Predictions of a model fitted to DFT for known or invented materials (not first-principles results).

I-42d CuGaTe<sub>2</sub> (110) covered by I4<sub>1</sub>md NbP (103) was studied in ML-r2SCAN+rVV10 with HSE06 band edges (remark: this method failed a lab check), where its n-type Schottky barrier height equals 0.8 eV.

R-3m B<sub>6</sub>P (10-11) covered by P4/mcc TaTe<sub>4</sub> (100) was studied in ML-r2SCAN+rVV10 with HSE06 band edges (remark: this method failed a lab check), where its n-type Schottky barrier height equals 1.4 eV.

I4<sub>1</sub>/a BaWO<sub>4</sub> (001) covered by Pm-3m CoAl (110) was studied in ML-r2SCAN+rVV10 with HSE06 band edges (remark: this method failed a lab check), where its n-type Schottky barrier height equals 1.7 eV.

Within ML-r2SCAN+rVV10 with HSE06 band edges, Ia-3 Sc<sub>2</sub>O<sub>3</sub> (100) covered by Pnma Ni<sub>2</sub>Si (100) (remark: this method failed a lab check) is found to have an n-type Schottky barrier height of 1.9 eV.

Within ML-r2SCAN+rVV10 with HSE06 band edges, C2/m Lu<sub>2</sub>Si<sub>2</sub>O<sub>7</sub> (110) covered by Fm-3m TaN (100), lattice match 2 (remark: this method failed a lab check) is found to have an n-type Schottky barrier height of 1.5 eV.

Within ML-r2SCAN+rVV10 with HSE06 band edges, P-31m SrSb<sub>2</sub>O<sub>6</sub> (11-20) covered by P4/mmm FePd (101) (remark: this method failed a lab check) is found to have an n-type Schottky barrier height of 1.2 eV.

Within ML-r2SCAN+rVV10 with HSE06 band edges, P-3m1 Nd<sub>2</sub>O<sub>2</sub>Se (01-11) covered by Pm-3m NbIr<sub>3</sub> (110) (remark: this method failed a lab check; 4f levels left out) is found to have an n-type Schottky barrier height of 1.2 eV.

Within ML-r2SCAN+rVV10 with HSE06 band edges, Fm-3m NaF (100) covered by P3<sub>1</sub>12 V<sub>6</sub>C<sub>5</sub> (0001), lattice match 2 (remark: this method failed a lab check) is found to have an n-type Schottky barrier height of 3.5 eV.

Within ML-r2SCAN+rVV10 with HSE06 band edges, P4/nmm LaCuOS (001) covered by Fm-3m Cu (100) (remark: this method failed a lab check) is found to have an n-type Schottky barrier height of 1.9 eV.

P-3m1 La<sub>2</sub>O<sub>3</sub> (01-11) covered by P6<sub>3</sub>/mmc Mg (0001) was studied in ML-r2SCAN+rVV10 with HSE06 band edges (remark: this method failed a lab check), where its n-type Schottky barrier height equals 1.4 eV.

Within ML-r2SCAN+rVV10 with HSE06 band edges, Pnma BaSi<sub>2</sub>O<sub>5</sub> (100) covered by Pnma Cr<sub>3</sub>C<sub>2</sub> (001) (remark: this method failed a lab check) is found to have an n-type Schottky barrier height of 1.7 eV.

Within ML-r2SCAN+rVV10 with HSE06 band edges, P-3m1 SrZn<sub>2</sub>As<sub>2</sub> (10-11) covered by Fm-3m Au (111) (remark: this method failed a lab check) is found to have an n-type Schottky barrier height of 0.9 eV.

Within ML-r2SCAN+rVV10 with HSE06 band edges, R-3m Bi<sub>2</sub>Te<sub>2</sub>S (0001) covered by Fm-3m TiN (100), lattice match 2 (remark: this method failed a lab check) is found to have an n-type Schottky barrier height of -1.0 eV.

Pmmn TaNi3(100) on P-3m1 MgAl2C2(0001) was studied in ML-r2SCAN+rVV10 with HSE06 band edges (remark: this method failed a lab check), where its n-type Schottky barrier height equals 1.5 eV.

Pm-3m Ni3Si(111) on F-43m BP(110) was studied in ML-r2SCAN+rVV10 with HSE06 band edges (remark: this method failed a lab check), where its n-type Schottky barrier height equals 1.2 eV.

Within ML-r2SCAN+rVV10 with HSE06 band edges, F-43m CuI (110) covered by Pm-3m ScPd<sub>3</sub> (111) (remark: this method failed a lab check) is found to have an n-type Schottky barrier height of 1.5 eV.

Pm-3m SrTiO<sub>3</sub> (100) covered by Pm-3m Ti<sub>3</sub>AlC (100) was studied in ML-r2SCAN+rVV10 with HSE06 band edges (remark: this method failed a lab check), where its n-type Schottky barrier height equals 0.3 eV.

R-3m B<sub>6</sub>P (10-11) covered by Pnnm Pd<sub>2</sub>B (101) was studied in ML-r2SCAN+rVV10 with HSE06 band edges (remark: this method failed a lab check), where its n-type Schottky barrier height equals 1.8 eV.

Within ML-r2SCAN+rVV10 with HSE06 band edges, Pm-3m BaZrO<sub>3</sub> (100) covered by Pnma PtSi (100), lattice match 2 (remark: this method failed a lab check) is found to have an n-type Schottky barrier height of 1.2 eV.

P-3m1 CaZn<sub>2</sub>P<sub>2</sub> (0001) covered by Pm-3m NbIr<sub>3</sub> (100), lattice match 2 was studied in ML-r2SCAN+rVV10 with HSE06 band edges (remark: this method failed a lab check), where its n-type Schottky barrier height equals 0.6 eV.

Within ML-r2SCAN+rVV10 with HSE06 band edges, Fm-3m CaF<sub>2</sub> (111) covered by P4<sub>2</sub>/mnm TaO<sub>2</sub> (110) (remark: this method failed a lab check) is found to have an n-type Schottky barrier height of 2.4 eV.

Within ML-r2SCAN+rVV10 with HSE06 band edges, F-43m InAs (100) covered by Fm-3m TiN (100) (remark: this method failed a lab check) is found to have an n-type Schottky barrier height of -0.4 eV.

I-42d MgGeP<sub>2</sub> (100) covered by P6<sub>3</sub>/mmc Re (0001) was studied in ML-r2SCAN+rVV10 with HSE06 band edges (remark: this method failed a lab check), where its n-type Schottky barrier height equals 1.2 eV.

Cmcm Ta<sub>3</sub>N<sub>5</sub> (110) covered by Pnma NiGe (001) was studied in ML-r2SCAN+rVV10 with HSE06 band edges (remark: this method failed a lab check), where its n-type Schottky barrier height equals 0.3 eV.

I4/mmm MoSi2(001) on P4/nmm Ba2OTe(001) was studied in ML-r2SCAN+rVV10 with HSE06 band edges (remark: this method failed a lab check), where its n-type Schottky barrier height equals 0.9 eV.

Within ML-r2SCAN+rVV10 with HSE06 band edges, P63/mmc CuS(0001) on P42/mnm GeO2(100) (remark: this method failed a lab check) is found to have an n-type Schottky barrier height of -0.2 eV.

Within ML-r2SCAN+rVV10 with HSE06 band edges, Fm-3m GeTe (111) covered by P6<sub>3</sub>/mmc Ti<sub>3</sub>Al (0001) (remark: this method failed a lab check) is found to have an n-type Schottky barrier height of 0.1 eV.

P4<sub>2</sub>/mnm MgF<sub>2</sub> (100) covered by Pm-3m ScPt<sub>3</sub> (100) was studied in ML-r2SCAN+rVV10 with HSE06 band edges (remark: this method failed a lab check), where its n-type Schottky barrier height equals 2.8 eV.

Within ML-r2SCAN+rVV10 with HSE06 band edges, P-3m1 La<sub>2</sub>O<sub>2</sub>Se (01-11) covered by Pm-3n Cr<sub>3</sub>Si (100) (remark: this method failed a lab check) is found to have an n-type Schottky barrier height of 1.0 eV.

Fm-3m NdSe(100) on Pnma GeS(100) was studied in ML-r2SCAN+rVV10 with HSE06 band edges (remark: this method failed a lab check; 4f levels left out), where its n-type Schottky barrier height equals 0.3 eV.

Within ML-r2SCAN+rVV10 with HSE06 band edges, Fd-3m YRh2(110) on Pmc21 AlGaN2(010) [wurtzite (10-10)] (remark: this method failed a lab check) is found to have an n-type Schottky barrier height of 2.2 eV.

Fd-3m HfMo2(110) on P63/mmc SrIn2P2(0001) was studied in ML-r2SCAN+rVV10 with HSE06 band edges (remark: this method failed a lab check), where its n-type Schottky barrier height equals 0.8 eV.